Compound  Method  Electron barrier [eV]
Sb(0001) in contact with MgAl2O4(001)  ML-r2SCAN+rVV10 with HSE06 band edges  3.76